Estimates, from a fitted model

# ML-estimated ionization potential [electron volts]; ML-estimated T_m [kelvins]; ML-estimated band gap energy [electron volts]; ML-estimated static relative permittivity; ML-estimated linear thermal expansion coefficient [10⁻⁶/K]
HgH4C6Br2N3 = 6.81 500 3.06 4.79 28.2
InCl3 = 8.96 680 5.10 6.4 29.6
MgCa3GeN4 [Pnna] = 3.41 1700 2.88 15.8 10.7
Zn1.3Sn0.7N2 = 5.70 1600 1.40 12.5 5.6
FeH6CCl3O = 6.64 430 3.31 4.35 25.0
NaBaSeF [P4/nmm] = 4.62 1400 3.84 10.0 24.1
Co2SrNa6Cs3As5 = 1.76 1000 0.71 13.2 25.9
SnH6I3NO = 5.52 520 2.14 9.2 28.1